# Learned estimates of DFT results for real and hypothetical materials (not calculations)

ML-DFT-r2SCAN predicts that the (10-11) surface of CrTi8O6 [P-3m1] has a surface energy of 1.73 J/m2.
ML-DFT-r2SCAN gives Hf2Pt7In [C2/m] a predicted band gap of 0.00 eV.